All values below are estimates from a machine-learned model of what the named method would give, not calculations or measurements. Some random noise has been added.

The short answer is that the ML-r2SCAN bulk-to-interface transfer energy (dopant energy at the best interface site minus that in the semiconductor) for substitutional Sn placed at the ZrNi3-on-Si(001) interface (remark: an idealized interface) is about -0.6 eV.
The value we adopt for the ML-HSE06 pairing energy (isolated neutral defects minus neutral pair, positive if bound) of As on the La sublattice with one N atom in place of a host O atom as its nearest neighbour in rhombohedral LaAlO3 is 4.0 eV.
Note that the ML-r2SCAN work of separation (relaxed, with the impurity staying on whichever surface gives the lower energy) for the Os(0001)/CrB-type VB(111) interface after the addition of S at an areal density of 4.8 nm^-2 (remark: not checked against measurements) is about 1.6 J/m2.
Applied to a complex of Br at a site normally held by Si and Al occupying one Si site at nearest-neighbour separation in silicon (remark: all defects neutral), ML-HSE06 gives the pairwise binding energy as 2.0 eV.
According to ML-r2SCAN+rVV10, the relaxed work of adhesion for Au(111) on C40-type TaSi2(11-21) with 9.6e14 atoms/cm² of B between them (remark: this method has passed no lab check, and failed one on pairs that react) equals 2.3 J/m2.
If you need the bulk-to-interface transfer energy (dopant energy at the best interface site minus that in the semiconductor) for the Ru_i defect at the plane of contact between NbB and Ge(111) (remark: an idealized interface), ML-r2SCAN gives -2.49 eV.
Estimated neutral binding energy (referenced to the two isolated neutral defects, positive if pairing is favoured) for the nearest-neighbour pair of a single As atom replacing O and a single Nb interstitial in anatase TiO2 (ML-HSE06): 2.87 eV.
The ML-HSE06 number for the pair stabilization energy (energy saved by combining two neutral defects into a neutral complex) of the Pt_i defect immediately neighbouring a single Ru atom replacing Si in SiGe, ordered as zinc blende (the real alloy is random) is 1.4 eV.
The ML-r2SCAN result for the interfacial segregation energy of the Cu_i defect located at the Si(110)/CaGe (CrB type) boundary (remark: an idealized interface) is about -1.5 eV.
Evaluating the neutral-interstitial binding energy for a single As3V defect in Ge (Fd-3m) with a single Na interstitial attached with ML-HSE06 gives 1.87 eV.
At the ML-r2SCAN level, the segregation energy per dopant atom for the F interstitial at the buried interface of Zr2Cu-covered Si(111) (remark: an idealized interface) is -1.82 eV.
Q: What is the ML-r2SCAN film-substrate work of separation (including relaxation, with the impurity remaining on the surface where it is more stable) for the TiAl(101)/Hf-ended SrHfO3(101) (orthorhombic perovskite structure) junction incorporating an amount of N equivalent to 0.40 ML (remark: not checked against measurements)? A: about 1.5 J/m2.
At the ML-HSE06 level, the binding energy (separated minus paired, all defects neutral) for a single Ge atom replacing Mo directly beside an adsorbed N atom in monolayer MoSe2 is about 1.1 eV.
The entry for Sr on the Zn sublattice with interstitial Al as its nearest neighbour in zinc-blende ZnTe records the ML-HSE06 neutral-pair binding energy as 1.0 eV.
For the Rh2Si/SiGe(001) interface with one Se atom in place of a host Si atom (remark: an idealized interface), the dopant segregation energy expected from ML-r2SCAN is about -2.1 eV.
